Approximate values: calculated results with some random noise added.

Note that the approximate r2SCAN upper bound on the migration barrier (within the (0 0 1) plane) for K migration by the interstitial mechanism in InGaAs2 (P-4m2, ordered zinc-blende, charge +1) is about 1.4 eV.
[approximate r2SCAN] The upper bound on the migration barrier (in all three dimensions) for Sn interstitial migration in GaInAs2 (P-4m2, no. 115, ordered zinc-blende, doubly positive) (remark: In r2SCAN a form with the displaced host atom further from the guest, or the host further rearranged, lies up to 0.1 eV below the lowest compact form) is 1.35 eV.
The approximate r2SCAN result for the upper bound on the migration barrier (within the (1 0 0) plane) of migration of the S_N–Vac_N pair in disilicon dinitride oxide (Cmc21, no. 36, orthorhombic, doubly positive) (remark: At the highest saddle the closed shell isn't the lowest electronic state) is about 4.28 eV.
For the upper bound on the migration barrier (in all three dimensions) for Br interstitial migration in hafnia (P21/c, no. 14, monoclinic, singly positive), the approximate r2SCAN value is 2.0 eV.
Density functional theory with approximate r2SCAN puts the upper bound on the migration barrier (in all three dimensions) for Zr interstitial migration in IGZO (P2/m, no. 10, ordered crystalline, net charge +4) (remark: In r2SCAN a form with the displaced host atom further from the guest, or the host further rearranged, lies up to 0.9 eV below the lowest compact form) at about 2.2 eV.
Modelling Pd interstitial migration in tin dioxide (P42/mnm, no. 136, rutile, doubly positive) with approximate r2SCAN, one finds that the upper bound on the migration barrier (in all three dimensions) is 1.53 eV.
Entry for migration of the N_O–Vac_O pair in zirconium dioxide (P21/c, no. 14, monoclinic, singly negative): approximate r2SCAN upper bound on the migration barrier (within the (1 0 0) plane) = about 2.61 eV.
Next is S interstitial migration in beryllium oxide (P63mc, no. 186, wurtzite, doubly positive), where approximate r2SCAN puts the upper bound on the migration barrier (in all three dimensions) at about 1.22 eV.
Note that the approximate r2SCAN upper bound on the migration barrier (in all three dimensions) for As interstitial migration in germania (P3121, no. 152, α-quartz, singly negative) is 1.8 eV.
The approximate r2SCAN upper bound on the migration barrier (in all three dimensions) for Cr interstitial migration in silica (P3221, no. 154, α-quartz, doubly positive, unpaired electrons: 4) is 1.63 eV.
We report the approximate r2SCAN upper bound on the migration barrier (in all three dimensions) for migration of the Ge_La–Vac_La pair in lanthana (P-3m1, no. 164, hexagonal, doubly negative) (remark: The lowest form's or the saddle's largest moves, in the smaller cell and then in HSE06, add up to over 0.8 Å, so HSE06's value is less sure) as about 3.0 eV.
With approximate r2SCAN, the upper bound on the migration barrier (within the (0 0 1) plane) for Sc migration by the vacancy mechanism in Ga2O3 (C2/m, β-phase, on Ga's site, paired with a vacancy of Ga, charge -3) (remark: r2SCAN's barrier changed by -0.47 eV from the smaller supercell to the larger, so it may not be converged in the cell's size) is about 2.8 eV.
Property: upper bound on the migration barrier (in all three dimensions); system: Ag interstitial migration in hafnium silicate (I41/amd, no. 141, zircon-type, singly positive); approximate r2SCAN value: 2.3 eV.
The entry for Mg interstitial migration in titanium dioxide (P42/mnm, no. 136, rutile, doubly positive) records the approximate r2SCAN upper bound on the migration barrier (in all three dimensions) as about 0.75 eV.
The approximate r2SCAN upper bound on the migration barrier (in all three dimensions) for migration of the N_O–Vac_O pair in hafnium silicate (I41/amd, no. 141, zircon-type, singly negative) (remark: At the highest saddle the closed shell isn't the lowest electronic state) is 4.09 eV.
